Machine-learning estimates, not calculations

At the ML-estimated r2SCAN+rVV10 level, Nb<sub>3</sub>S<sub>4</sub>(10-10) grown on Sc<sub>5</sub>Ge<sub>3</sub>(10-10) shows a work of separation of 2.4 J/m².